Output of a DFT surrogate for possibly hypothetical materials (not calculations):

Within ML-HSE06, a barium-for-cesium substitution (Ba_Cs) in Cs2UO2(As2O7) (space group Pmmn) (remark: further charges may be stable) is found to have a transition level above valence band (+1/0) of 3.21 eV.

Within ML-r²SCAN+rVV10, tetragonal Nb5Ge3 (101) covered by cubic ScPt (110) (remark: this method failed a lab check) is found to have a work of separation of 3.09 J/m².